Estimates, from a fitted model

# ML-estimated band gap energy [electronvolts]; ML-estimated Debye temperature Θ_D [K]; ML-estimated bulk modulus [GPa]; ML-estimated thermal conductivity [W/mK]
sodium titanium tin oxide Na2TiSnO5 | 3.9 475 89 3.0
dysprosium selenide Dy5Se7 | 1.7 232 76 2.4
Sn0.6Ge0.4S | 1.3 233 38.4 0.9
HP2BiO6 | 4.1 310 42.2 1.8
silver tin mercury sulfide Ag2SnHgS4 | 1.4 183 49.3 0.72
manganese iron oxide Mn0.97Fe0.03O | 3.7 501 150 6.5
Nd4GaSbO9 | 3.9 367 117 1.3
cesium sodium chloride Cs2NaCl3 | 7.8 177 18.5 0.63